Approximate values from a learned model for materials that may not exist

Formula & Space group & Theory & Result \\
\hline
Se$_4$Si$_4$W & Im-3m, No. 229 & ML-r2SCAN+rVV10 & orientation-averaged linear expansion coefficient α(300 K) 7.6 ×10⁻⁶ K⁻¹ \\
Ti$_9$H$_{34}$C$_{27}$Br$_2$O$_8$ & R32, No. 155 & ML-r2SCAN, quasi-harmonic to first order & r2SCAN-calculated average linear thermal expansivity at room temperature 14.5 ×10⁻⁶ K⁻¹ \\
Fe$_3$Ir$_2$Mo$_3$ & R3m, No. 160 & ML-r2SCAN, quasi-harmonic to first order & r2SCAN-calculated average linear thermal expansivity at room temperature 7.5 ×10⁻⁶ K⁻¹ \\
In$_4$SSb$_4$Zn & R3m, No. 160 & ML-r2SCAN+rVV10, quasi-harmonic to first order & r2SCAN-calculated average linear thermal expansivity at room temperature 6.4 ×10⁻⁶ K⁻¹ \\
Fe$_2$Pt & Cmcm, No. 63 & ML-r2SCAN, quasi-harmonic to first order & r2SCAN-calculated average linear thermal expansivity at room temperature 10.7 ×10⁻⁶ K⁻¹ \\
Ba$_3$O$_9$Sc$_4$ & R-3, No. 148 & ML-r2SCAN & orientation-averaged linear expansion coefficient α(300 K) 10.2 ×10⁻⁶ K⁻¹ \\
lithium orthoniobate (Li$_3$NbO$_4$) & C2/c, No. 15 & ML-r2SCAN & orientation-averaged linear expansion coefficient α(300 K) 20.2 ×10⁻⁶ K⁻¹ \\
Nd2Sn2O7 & Fd-3m & ML-r2SCAN, quasi-harmonic to first order & r2SCAN-calculated average linear thermal expansivity at room temperature 7.7 ×10⁻⁶ K⁻¹ \\